Approximate values from a learned model for possibly hypothetical materials:

[ML-DFT (r2SCAN)] SrAg2ZrS4 (I-42m, tetragonal): estimated E_g = 1.34 eV
[ML-DFT (r2SCAN)] CrGa4FeCu2Ge4Pd4 (Amm2, orthorhombic): rigidity modulus = 50 GPa